Values estimated by a neural network for known or invented materials

| Crystal | Symmetry | Case | Functional | Remark | Result |
|---|---|---|---|---|---|
| monolayer arsenene on MoSi2(110) | - | - | ML-r2SCAN+rVV10 | - | unrelaxed work of separation 1.36 J/m² |
| lanthanum scandate/Ba0.5Ca0.5Hf0.5Ti0.5O3 heterojunction, (001) orientation, at the in-plane lattice constant of BaSnO3 | - | - | an ML model of a dielectric-dependent hybrid with spin–orbit coupling | this method failed a lab check | hole barrier from the first layer into the second 0.11 eV |
| Ba4Nb2WO12 | R3m, #160 | - | ML-r2SCAN | - | static dielectric constant 54.5 |
| ScPt3 on top of InGaAs2(001) | - | - | ML-r2SCAN with HSE06 band edges | this method failed a lab check | electron barrier -0.08 eV |
| GaAs0.5P0.5/In0.0625Al0.9375P on GaAs(110) | - | - | ML-HSE06 with spin–orbit coupling | this method failed a lab check | hole barrier from the first layer into the second 0.73 eV |
| a-Si0.65Y0.29Zr0.06O1.855 | - | - | ML-r2SCAN+rVV10 | a learned potential made the glass | Young's modulus 82 GPa |
| Pb3Ru–a-HfO2 interface | - | - | ML-r2SCAN | a learned potential made the glass; this method failed a lab check | effective work function 4.14 eV |
| PtS2 | R-3m | F on S's site | ML-HSE06 | further charges may be stable | transition level above valence band (+1/0) 1.00 eV |
| Cs4Re2OCl10 | Pccm, #49 | - | ML-r2SCAN+rVV10 | without LO-TO splitting | highest zone-center phonon frequency 803 cm-1 |
| fcc Ag | - | Cu in dilute solid solution | ML-r2SCAN | - | heat of solution from its element 0.42 eV |
| amorphous SiO2/HfO2 with an oxide layer of 75% V and 25% Al | - | - | ML-r2SCAN | a learned potential made the glass; this method failed a lab check; the HfO2 is largely crystalline | threshold shift -0.069 V |
| orthorhombic Zr2WO4(PO4)2 | - | Zn_Zr | ML-r2SCAN with HSE06 band edges | further charges may be stable | transition level above valence band (0/-1) 1.48 eV |
| Y24Al7RuO48 | Cm | - | ML-r2SCAN | - | mean electron effective mass 19.9 m_e |
| palladium monogermanide on top of aluminum nitride (0001) | - | - | ML-r2SCAN | - | interface energy 2.02 J/m² |
| AcInO3 | C2/c | - | ML-r2SCAN+U and PBEsol+U | - | electronic permittivity 4.44 |
| Ti4Ga2CO | P-3m1, #164 | - | ML-PBEsol | - | phonon-limited resistivity at 300 K 33.1 μΩ cm |